Rough figures, taken from calculations and perturbed at random

* sapphire (alumina), C_O–Y_Al: approximate HSE (remark: C_O–Y_Al(+6) may not be converged; the host may rearrange around C_O–Y_Al(+6); C_O(+6) may not be converged) binding energy for C_O (q = +6) + Y_Al (q = 0) → (C_O-Y_Al) (q = +6) (positive if bound) 1.05 eV